Neural-network predictions for possibly hypothetical materials (not simulated directly):

Compound, Functional, Remark, n-type Schottky barrier height [eV]
HfIr3 contact to indium arsenide (100), ML-r2SCAN with HSE06 band edges, this method failed a lab check, -0.31
Hf2Cu contact to silicon(110), ML-r2SCAN with HSE06 band edges, this method failed a lab check, 0.33
Cr3Ge contact to InGaAs2(001), ML-r2SCAN with HSE06 band edges, this method failed a lab check, -0.01
LaTe on ZnO(000-1), ML-r2SCAN with HSE06 band edges, this method failed a lab check, 0.28
Hf2Ga3 contact to zinc sulfide (110), ML-r2SCAN with HSE06 band edges, this method failed a lab check, 1.26
ErZn12 contact to β-Ga2O3(001), ML-r2SCAN with HSE06 band edges, this method failed a lab check; 4f levels left out, 0.21
Er3Si5 contact to gallium nitride (10-10), ML-r2SCAN with HSE06 band edges, this method failed a lab check; 4f levels left out, 0.66
Mg2La contact to zinc oxide (0001), ML-r2SCAN with HSE06 band edges, this method failed a lab check, -0.18
VPd2 contact to zinc oxide (0001), ML-r2SCAN with HSE06 band edges, this method failed a lab check, -0.66
TiZn2 contact to AlGaN2(000-1), ML-r2SCAN with HSE06 band edges, this method failed a lab check, 1.69
palladium silicide contact to c-BN(001), ML-r2SCAN with HSE06 band edges, this method failed a lab check, 3.27
Pt3Si contact to cadmium telluride (001), ML-r2SCAN with HSE06 band edges, this method failed a lab check, 0.49
IrSn on diamond(001), ML-r2SCAN with HSE06 band edges, this method failed a lab check, 4.64
ZrCo2 contact to germanium(110), ML-r2SCAN with HSE06 band edges, this method failed a lab check, 0.45
CoGa3 contact to germanium(110), ML-r2SCAN with HSE06 band edges, this method failed a lab check, 0.59
"lanthanum dicarbide contact to silicon(111), with N segregation", ML-r2SCAN with HSE06 band edges, this method failed a lab check, 0.43
La2Sn5 contact to H-terminated diamond(100), ML-r2SCAN with HSE06 band edges, this method failed a lab check, 4.12
diruthenium phosphide contact to zinc sulfide (001), ML-r2SCAN with HSE06 band edges, this method failed a lab check, 1.42
"yttrium dicarbide contact to silicon(100), with Ge segregation", ML-r2SCAN with HSE06 band edges, this method failed a lab check, 0.31
tungsten diboride contact to H-terminated diamond(100), ML-r2SCAN with HSE06 band edges, this method failed a lab check, 4.91
molybdenum mononitride contact to β-Ga2O3(100), ML-r2SCAN with HSE06 band edges, this method failed a lab check, 0.48
niobium-germanium contact to gallium nitride (0001), ML-r2SCAN with HSE06 band edges, this method failed a lab check, 0.72
Yb3Si5 contact to aluminum nitride (10-10), ML-r2SCAN with HSE06 band edges, this method failed a lab check, 2.46
ScRu contact to N-terminated diamond(100), ML-r2SCAN with HSE06 band edges, this method failed a lab check, 3.54